Estimated by a model fitted to DFT

{"formula": "monoclinic HfO2", "case": "P on Hf's site next to Si on Hf's site", "xc": "ML-estimated HSE06", "binding energy (attraction positive) for P_Hf(-1) + Si_Hf(-1) → P_Hf–Si_Hf(-2) [eV]": 0.5}
{"formula": "SiC", "sg": "P63mc", "case": "substitutional Ta on the C sublattice diffusing with a C vacancy in the -1 charge state, 4H", "xc": "surrogate r2SCAN", "energy barrier for diffusion (excluding formation) [eV]": 4.51}